To the reader: each result here is what a machine-learned model estimates the named functional would give, not a calculation or measurement. Some random noise has been added.

Using ML-estimated r2SCAN, we find that the relaxed interfacial work of separation for the Bi(0001)/BaO-ended BaTiO3(001) (cubic perovskite structure) boundary decorated with 5.4e14 S atoms per square centimetre (remark: not checked against measurements) is 0.05 J/m2.
With ML-estimated r2SCAN, the segregation energy (minimum dopant energy over interface sites minus its energy within the semiconductor) for a single Ta interstitial at the boundary between Si(110) and a film of Pt3In (remark: an idealized interface) is -2.92 eV.
Modelling one C atom in an interstitial position where Lu3Si5 (AlB2 type with ordered vacancies) meets Ge(111) (remark: an idealized interface) with ML-estimated r2SCAN, one finds that the interface segregation energy (referenced to the dopant inside the semiconductor, negative if the best interface site attracts it) is about -3.1 eV.
For an interstitial Na atom at the interface that Si(001) forms with Y2In (remark: an idealized interface), ML-estimated r2SCAN gives the segregation energy (minimum dopant energy over interface sites minus its energy within the semiconductor) as -0.6 eV.
Within ML-estimated r2SCAN, the segregation energy (dopant energy at the best interface site minus that inside the semiconductor) for Ag at an interstitial site at the interface of Si(001) with an overlayer of ScGe (CrB type) (remark: an idealized interface) comes to -2.2 eV.
